Estimates for ideal, clean interfaces

* Pt3Sn(111) on NiGe(011) (MnP structure): ML-estimated r2SCAN+rVV10 (remark: this method has passed no lab check, and failed one on pairs that react) W_sep 2.59 J/m²
* Pd (001)/CuAl2-structured Ta2Si (101) stack: ML-estimated r2SCAN+rVV10 (remark: this method has passed no lab check, and failed one on pairs that react) W_sep 4.56 J/m²
* Co(0001) on MoO3(100) (molybdite structure): ML-estimated r2SCAN+rVV10 (remark: this method failed a lab check: a work of adhesion's change between two substrates) W_sep 1.35 J/m²
* Ir (111)/fluorite-structured PbF2 (110) stack: ML-estimated r2SCAN+rVV10 (remark: this method failed a lab check: a work of adhesion's change between two substrates) W_sep 0.67 J/m²
* Pnma Ir2Si(100) on P-6m2 MoC(10-11): ML-estimated r2SCAN+rVV10 W_sep 5.13 J/m²
* P-3m1 MgBe2N2 (10-11) on I-42d ZnSnP2 (100): ML-estimated r2SCAN+rVV10 W_sep 0.43 J/m²
* Pb(001) on LiTaO3(11−20) (lithium niobate structure): ML-estimated r2SCAN+rVV10 (remark: this method failed a lab check: a work of adhesion's change between two substrates) W_sep 0.45 J/m²
* P63/mmc Zr3Al3C5 (0001) on Pnma PtSi (101): ML-estimated r2SCAN+rVV10 W_sep 2.92 J/m²
* P63/mmc Tl (0001) on P63/mmc BN (0001): ML-estimated r2SCAN+rVV10 (remark: this method failed a lab check: work of separation) W_sep 0.42 J/m²
* Zr (0001)/zircon-structured HfSiO4 (101) stack: ML-estimated r2SCAN+rVV10 (remark: this method failed a lab check: a work of adhesion's change between two substrates) W_sep 2.17 J/m²
* I-43d Y2C3(110) on P4/mmm FeNi(100): ML-estimated r2SCAN+rVV10 W_sep 2.81 J/m²
* P63/mmc WSe2 (0001) on C2/c Nb2O5 (100): ML-estimated r2SCAN+rVV10 W_sep 0.38 J/m²
* W (110)/MnP-structured PdSi (111) stack: ML-estimated r2SCAN+rVV10 (remark: this method has passed no lab check, and failed one on pairs that react) W_sep 4.24 J/m²
* Fd-3m TiW (100) [bcc (100)] on I4/mmm In (110): ML-estimated r2SCAN+rVV10 W_sep 2.98 J/m²
* Immm Ti3B4 (001) on Fm-3m LiF (100): ML-estimated r2SCAN+rVV10 (remark: this method failed a lab check: work of separation) W_sep 0.62 J/m²
* Fm-3m ScSb (100) on P21/c MoO2 (010): ML-estimated r2SCAN+rVV10 W_sep 1.11 J/m²
* P6322 Ni3N (0001) on Pmn21 Ag3AsS4 (010): ML-estimated r2SCAN+rVV10 (remark: this method failed a lab check: work of separation) W_sep 2.15 J/m²
* P-4m2 AlInP2 (112) [zincblende (110)] on F-43m GaP (110): ML-estimated r2SCAN+rVV10 W_sep 2.07 J/m²
* P4/nmm NdSF(001) on Pbca ZnSb(100): ML-estimated r2SCAN+rVV10 W_sep 0.52 J/m²
* Fm-3m ThGe (100) on P42/mnm CrO2 (100): ML-estimated r2SCAN+rVV10 W_sep 2.54 J/m²
* Pm-3n Nb3Au (100) on Cmcm HfSi2 (010): ML-estimated r2SCAN+rVV10 W_sep 4.46 J/m²
* Cmcm NiB(010) on Fm-3m GeTe(100): ML-estimated r2SCAN+rVV10 (remark: this method failed a lab check: work of separation) W_sep 1.49 J/m²
* Fm-3m Ir (110) on Cmcm ZrTe5 (010): ML-estimated r2SCAN+rVV10 W_sep 2.05 J/m²
* P4/nmm WO3 (001) on Fm-3m SrO (100): ML-estimated r2SCAN+rVV10 W_sep 0.43 J/m²